Formula  Space group  Method  Poisson ratio
Sr4Cd3Tl  I4/mmm  ML-DFT-r2SCAN  0.249
Zr₆BaO₁₃  P1̄, No. 2  ML-DFT-r2SCAN  0.303
ZnPd₃Nb₂  R3̄m, No. 166  ML-DFT-r2SCAN  0.313
W₄FeSe₁₂  Im3̄m, No. 229  ML-r2SCAN+U  0.264
SrPbOS2  P212121  ML-DFT-r2SCAN  0.283
Hf₄WTa  Cmmm, No. 65  ML-DFT-r2SCAN  0.316
AuPd₉Bi₆Ag₇Se₆  Fm3̄m, No. 225  ML-DFT-r2SCAN  0.418
AgAl₂Mg₇Y₃Sr₅  R3̄m, No. 166  ML-DFT-r2SCAN  0.259
GaZnY₄N₂  P6̄m2, No. 187  ML-DFT-r2SCAN  0.254
Rh₂Nb  Cmmm, No. 65  ML-DFT-r2SCAN  0.317
AsMnCo₄Mg₂  R3̄m, No. 166  ML-DFT-r2SCAN  0.242
Pt₃Sn₆Nb₃Hf₅Y₃  R3̄, No. 148  ML-DFT-r2SCAN  0.280
InRhCoMg  F4̄3m, No. 216  ML-DFT-r2SCAN  0.268
Zn₁₁AuZr  C2/m, No. 12  ML-DFT-r2SCAN  0.274
Pd₂₀Mg₃P₆  Fm3̄m, No. 225  ML-DFT-r2SCAN  0.384
Ir₃Ge₂  P1, No. 1  ML-DFT-r2SCAN  0.335
PdRh₃Sr₂P₄  P4̄m2, No. 115  ML-DFT-r2SCAN  0.333
Sc₄Co₂Ni₆H₃Pd  P3̄m1, No. 164  ML-DFT-r2SCAN  0.325
V₄NdKO₁₂  P1, No. 1  ML-DFT-r2SCAN  0.273
NbNp₆O₁₂  R3̄, No. 148  ML-DFT-r2SCAN  0.323
Ba2Pt4ZnGe3  Pnma  ML-DFT-r2SCAN  0.389
LaP2O6  C2/m  ML-DFT-r2SCAN  0.303
Au₃Ca₂Y₃  P6̄2m, No. 189  ML-DFT-r2SCAN  0.389
PtMg₃O  Pm3̄m, No. 221  ML-DFT-r2SCAN  0.292
MgSi5  Ccce  ML-DFT-r2SCAN  0.239
Y5InSi2  I4/mcm  ML-DFT-r2SCAN  0.234
Sc2NiPtAl4  Pm-3m  ML-DFT-r2SCAN  0.244
Y2InGa9  P4/mmm  ML-DFT-r2SCAN  0.332
Ga₆Zn₈Ta₇Ca₄Si₃  P4̄m2, No. 115  ML-DFT-r2SCAN  0.258
AgInSc4Se8  F-43m  ML-DFT-r2SCAN  0.354
YLaCa₂N  P4/mmm, No. 123  ML-r2SCAN+rVV10  0.230
ZnNbGe₂  P4/nmm, No. 129  ML-DFT-r2SCAN  0.248